Surrogate-model predictions

Formula  Theory  Remark  Ideal work of separation [J m-2]
P21/m Nb2Se3(10-1) on P-62m Pd2Si(10-10)  ML-predicted r2SCAN+rVV10  -  1.1
Pnma P2O5(100) on P41212 SiO2(001)  ML-predicted r2SCAN+rVV10  -  0.81
SrMg2Bi2(0001) (P-3m1) deposited on RbLuSe2(0001) (R-3m)  ML-predicted r2SCAN+rVV10  -  0.22
Mg(0001) (P63/mmc) deposited on SnSe(010) (Cmcm)  ML-predicted r2SCAN+rVV10  this method failed a lab check: work of separation  0.57